ML-r²SCAN gives Mg7ScZn8GaPt7 [Pmmm] a bulk modulus K of 113 GPa.
ML-r2SCAN+rVV10 predicts that FrYZnTe3 [Cmcm] (at 300 K) has an isotope-pure lattice thermal conductivity (LTC) of 1.09 W m⁻¹ K⁻¹.
an ML model of a dielectric-dependent hybrid+SOC predicts that β-AlGaO3/β-Al0.25In0.25Ga1.5O3 on a (−201) β-Al0.25In0.5Ga1.25O3 substrate (remark: this method failed a lab check) has a valence band offset ΔE_v (positive if lower in β-Al0.25In0.25Ga1.5O3) of -0.18 eV.
ML-DFT-LDA gives a (332)-oriented surface of Ti2Ga [I4/mcm] an E_surf of 2.20 J m⁻².